# Predictions of a model fitted to DFT for real and hypothetical materials (not first-principles results)

Formula  Space group  System  Method  Remark  Result
Ac₁₄Al₃₀Co₂₁  P6₃/mmc, hexagonal  -  ML-r2SCAN  -  intraband plasma frequency 1.47 eV
Sc₇Mn₂₁P₇C₈  P2₁, monoclinic  -  ML-r2SCAN, quasi-harmonic to first order  -  direction-averaged linear expansion coefficient α_L(300 K) computed with the r2SCAN functional 10.6 ppm/°C
BaPb(BO₃)₂  R3̄, rhombohedral  -  ML-r2SCAN+rVV10  -  hole effective mass 3.23 m0
Cu₂PtAl  F4̄3m, cubic  -  ML-r2SCAN  without LO-TO splitting  top zone-centre optical mode 296 cm⁻¹
Fe2Te3  C2221  -  ML-HSE06  -  estimated electronic band gap 0.59 eV
(130)-oriented Bi₂PtS surface  Cmcm, orthorhombic  -  ML-r2SCAN  -  surface formation energy 0.34 J/m2
P3121 Te(10-10) on P-4m2 InGaP2(100) [zincblende (110)]  -  -  ML-r2SCAN+rVV10 with HSE06 band edges  -  valence band offset (Te relative to InGaP₂) 0.62 eV
Ga3HgClO5  P-1  -  ML-r2SCAN  without LO-TO splitting  top zone-centre optical mode 766 cm⁻¹
In₀.₁₈₇₅Al₀.₇₅Ga₀.₀₆₂₅N/In₀.₀₆₂₅Al₀.₂₅Ga₀.₆₈₇₅N, coherently strained to (0001)-oriented AlN  -  -  ML-HSE06 + SOC  this method failed a lab check  conduction band offset (In₀.₀₆₂₅Al₀.₂₅Ga₀.₆₈₇₅N relative to In₀.₁₈₇₅Al₀.₇₅Ga₀.₀₆₂₅N) -0.13 eV
C18H28Br2O2  P-1  at 300 K  ML-r2SCAN  -  isotope-pure lattice thermal conductivity (LTC) 1.41 W m-1 K-1
CaPdGe₃  P2/m, monoclinic  -  ML-r2SCAN  -  intraband plasma frequency 4.30 eV
FeCo₃Ni₄B₄  P3̄m1, trigonal  -  ML-r2SCAN  -  ΔH_f -0.17 eV per atom
GeSi₁₁C₁₂  Pm, monoclinic  -  ML-r2SCAN+rVV10  -  estimated electronic band gap 2.53 eV
La4GaSbTeP  Cmm2  -  ML-r2SCAN  -  incompressibility 59 GPa
LaCu₂/α-Ga₂O₃(0001) interface  -  -  ML-r2SCAN with HSE06 band edges  this method failed a lab check  n-type Schottky barrier 0.09 eV
In₀.₂₅Al₀.₅Ga₀.₂₅N/InGaN (18.75% In), coherently strained to (0001)-oriented GaN  -  -  ML-HSE06 + SOC  this method failed a lab check  valence band offset (In₀.₂₅Al₀.₅Ga₀.₂₅N relative to In₀.₁₈₇₅Ga₀.₈₁₂₅N) -0.25 eV